Surrogate-model predictions

compound	functional	remark	work of separation [J/m²]
P-3m1 Ta2C(10-10) on Fm-3m ThSe(100)	ML-estimated r²SCAN+rVV10	-	3.4
Fm-3m Ag(110) on I4/mcm TlInTe2(110)	ML-estimated r²SCAN+rVV10	this method failed a lab check: work of separation	1.2
cubic FeNi3(111)/trigonal AlPO4(0001) interface	ML-estimated r²SCAN+rVV10	this method failed a lab check: work of separation	1.7
P63/mmc Ru(10-10) on F-43m LiZnP(110)	ML-estimated r²SCAN+rVV10	this method failed a lab check: work of separation	2.7